ML estimates for known or invented materials (not simulated directly)

When Sr4Mn3O7(AlO3) [Pnma] is calculated with ML-r²SCAN+U, the vibrational free energy (600 K) is -64 meV/atom.